ML estimates for possibly hypothetical materials (not first-principles results)

1. amorphous SnTiAlOxNy (Sn:Ti:Al = 73:15:12, O:N = 63:37): ML-r²SCAN (remark: a learned potential made the glass) predicted gap with tail states 1.90 eV